the cubic Ir(110)/hexagonal BaAgSb(10$\bar{1}$2) contact was studied in ML-r2SCAN+rVV10 with HSE06 band edges (remark: this method failed a lab check), where its electron barrier height equals 0.38 eV.
Within ML-r2SCAN+rVV10 with HSE06 band edges, the cubic TiN(100)/hexagonal Nd$_2$O$_3$(0001) contact, fit 2 (remark: this method failed a lab check; 4f levels left out) is found to have an electron barrier height of 1.26 eV.
Within ML-r2SCAN+rVV10 with HSE06 band edges, the tetragonal CuAl$_2$(211)/cubic Rb$_2$O(111) contact (remark: this method failed a lab check) is found to have an electron barrier height of 2.04 eV.
the cubic Mo$_3$Si(110)/tetragonal InGaAs$_2$(100) [zincblende (110)] contact was studied in ML-r2SCAN+rVV10 with HSE06 band edges (remark: this method failed a lab check), where its electron barrier height equals 0.07 eV.
the trigonal NiTe$_2$(0001)/hexagonal GaN(10$\bar{1}$0) contact, fit 3 was studied in ML-r2SCAN+rVV10 with HSE06 band edges (remark: this method failed a lab check), where its electron barrier height equals 1.49 eV.
Within ML-r2SCAN+rVV10 with HSE06 band edges, the cubic NbO(100)/tetragonal SrWO$_4$(001) contact (remark: this method failed a lab check) is found to have an electron barrier height of 1.11 eV.
the cubic ScS(100)/cubic ScNiBi(110) contact was studied in ML-r2SCAN+rVV10 with HSE06 band edges (remark: this method failed a lab check), where its electron barrier height equals 0.34 eV.
the hexagonal YCu$_5$(0001)/cubic InP(110) contact was studied in ML-r2SCAN+rVV10 with HSE06 band edges (remark: this method failed a lab check), where its electron barrier height equals 0.28 eV.